These notes report only estimates from a machine-learned model of what the named methods would give, not calculations or measurements. Some random noise has been added.

We report the ML-estimated r2SCAN segregation energy (best interface site versus semiconductor bulk, negative values favour pile-up) for an interface between Cr3Si and Si(001) containing the C_i defect (remark: an idealized interface) as about -2.1 eV.
For Li substituting for Si adjacent to one N atom in place of a host Si atom in SiGe, ordered as zinc blende (the real alloy is random), the pair stabilization energy (energy saved by combining two neutral defects into a neutral complex) expected from ML-estimated HSE06 is 1.2 eV.
Question: For interstitial Hf located at the Si(001)/CaAl2 boundary (remark: an idealized interface), what is the segregation energy (minimum dopant energy over interface sites minus its energy within the semiconductor) in ML-estimated r2SCAN? Answer: about -3.0 eV.
Next is Ti-ended TiB2(0001) (aluminium diboride structure) coated with Al(001), with 2/3 ML of S at the boundary (remark: not checked against measurements), where ML-estimated r2SCAN puts the relaxed work of adhesion at 0.6 J/m2.
Estimated neutral-state binding energy for substitutional Re on the La site in the first coordination shell of Cu at a site normally held by La in La2O3 (ML-estimated HSE06): 1.1 eV.
For reference, the ML-estimated HSE06 defect-defect binding energy for Sc at a site normally held by Ge directly beside an interstitial B atom in SiGe (F-43m) (remark: all defects neutral) is about 4.20 eV.
Here the relaxed separation energy per unit area for a film of Cd(0001) on LiNbO3(11-20) (lithium niobate structure) with Al impurities at 1.3e15 cm⁻² at the interface (remark: this method failed a lab check: a work of adhesion's change between two substrates) is given by ML-estimated r2SCAN+rVV10 as 0.9 J/m2.
For the binding energy of the nearest-neighbour configuration of a single Bi atom replacing Si and substitutional H on the C site in SiC (F-43m) (remark: all defects neutral), ML-estimated HSE06 yields 4.0 eV.
For a complex of one H atom in an interstitial position and Cd on the Hf sublattice at nearest-neighbour separation in HfZrO4 (Pc), the pair binding energy (energy of the isolated neutral defects minus that of the neutral pair) at the ML-estimated HSE06 level of theory is 4.52 eV.
